Predictions of a model fitted to DFT (not calculations).

| crystal | symmetry | theory | remark | top optical phonon [cm⁻¹] |
|---|---|---|---|---|
| ordered K0.5Li0.5C | Pnma | ML-r²SCAN | without LO-TO splitting | 1911 |
| MgCl2 | R-3m | ML-r2SCAN+rVV10 | without LO-TO splitting | 344 |
| MgBeS2 | Pmc21 | ML-r2SCAN+rVV10 | without LO-TO splitting | 561 |
| Zr16Cr3Ga2Si12 | Pmm2 | ML-r²SCAN | without LO-TO splitting | 403 |